Surrogate-model predictions

- tungsten carbide (11$\bar{2}$0) on strontium fluoride (111): ML-estimated r2SCAN+rVV10 (remark: this method failed a lab check: work of separation) work of separation W$_{sep}$ 0.69 J m⁻²
- Co$_{2}$FeAl(110) on lithium sulfide (110): ML-estimated r2SCAN+rVV10 (remark: this method failed a lab check: work of separation) work of separation W$_{sep}$ 1.3 J m⁻²
- FeCo(110) on calcium sulfide (100): ML-estimated r2SCAN+rVV10 (remark: this method failed a lab check: work of separation) work of separation W$_{sep}$ 1.08 J m⁻²
- Pm-3m YZn(110) on F-43m ScNiBi(110): ML-estimated r2SCAN+rVV10 (remark: this method failed a lab check: work of separation) work of separation W$_{sep}$ 2.27 J m⁻²
- silver(111) bonded to Si-terminated A15-type trimolybdenum silicide (110): ML-estimated r2SCAN+rVV10 (remark: this method has passed no lab check, and failed one on pairs that react) work of separation W$_{sep}$ 2.3 J m⁻²
- CuAl(10$\bar{1}$) on hexagonal cadmium sulfide (10$\bar{1}$0): ML-estimated r2SCAN+rVV10 (remark: this method failed a lab check: work of separation) work of separation W$_{sep}$ 1.1 J m⁻²
- LaCuO$_{3}$(01$\bar{1}$2) on silver zinc tin sulfide (001): ML-estimated r2SCAN+rVV10 (remark: this method failed a lab check: work of separation) work of separation W$_{sep}$ 0.96 J m⁻²
- Ti$_{3}$B$_{4}$(001) on zirconium monotelluride (11$\bar{2}$0): ML-estimated r2SCAN+rVV10 work of separation W$_{sep}$ 2.02 J m⁻²